A fitted model's guesses (not simulated directly)

| Crystal | Symmetry | System | Functional | Remark | Result |
|---|---|---|---|---|---|
| tetragonal KLu(BH4)4 | I41/a | - | ML-DFT-r2SCAN | - | CBM effective mass 2.18 m_e |
| hexagonal La3MgGaSe7 | P63 | - | ML-r2SCAN+rVV10 | - | CBM effective mass 1.14 m_e |
| interface of KxNa1−xTaO3 (x = 0.5) with SrHfO3 grown on SrTiO3(001) | - | - | an ML model of a dielectric-dependent hybrid + SOC | this method failed a lab check | CBM of SrHfO3 relative to K0.5Na0.5TaO3 2.25 eV |
| trigonal Pd2Cu7 | P-31m | neutral Pd vacancy (V_{Pd}), Pd-rich | ML-DFT-r2SCAN | - | defect formation energy 1.57 eV |
| amorphous B46Al42Zr12 oxide | - | - | ML-r2SCAN with HSE06's shift | a learned potential made the glass; this method failed a lab check | estimated Tauc optical gap 5.75 eV |
| monoclinic Sb4H12Br4PtS2 | P21/c | - | ML-r2SCAN+rVV10 | - | CBM effective mass 0.86 m_e |
| cubic Ti2CoSn | Fm-3m | - | ML-DFT-PBEsol | - | estimated band gap 0.00 eV |
| interface of In0.375Ga0.625As0.4375Sb0.5625 with AlxGa1−xSb (x = 0.9375) grown on AlSb(110) | - | - | ML-HSE06 + SOC | this method failed a lab check | VBM of In0.375Ga0.625As0.4375Sb0.5625 relative to Al0.9375Ga0.0625Sb 0.26 eV |